Estimated by a model fitted to DFT

NiS(112̄0) [R3m] on CuAu₃(110) [Pm3̄m] was studied in ML-predicted r2SCAN+rVV10, where its work of separation equals 1.71 J/m². Pm-3m YB6(111) on Pnnm FeP2(001) was studied in ML-predicted r2SCAN+rVV10 (remark: this method failed a lab check: work of separation), where its work of separation equals 2.45 J/m². Within ML-predicted r2SCAN+rVV10, ScAl₃(100) [Pm3̄m] on ScS(100) [Fm3̄m] is found to have a work of separation of 1.2 J/m². Ta₃B₂(111) [P4/mbm] on Th(100) [Fm3̄m] was studied in ML-predicted r2SCAN+rVV10, where its work of separation equals 3.55 J/m². Within ML-predicted r2SCAN+rVV10, Si-terminated V₃Si(111) (A15 structure) with a Ga(010) overlayer (remark: this method has passed no lab check, and failed one on pairs that react) is found to have a work of separation of 2.77 J/m². Within ML-predicted r2SCAN+rVV10, Pd(110) [Fm3̄m] on YGe₃(010) [Cmcm] is found to have a work of separation of 4.7 J/m². Re(101̄0) [P6₃/mmc] on AcH₂(110) [Fm3̄m] was studied in ML-predicted r2SCAN+rVV10, where its work of separation equals 1.91 J/m². Within ML-predicted r2SCAN+rVV10, P-3m1 Co2AlSi2(0001) on Im-3m W(111) is found to have a work of separation of 4.43 J/m².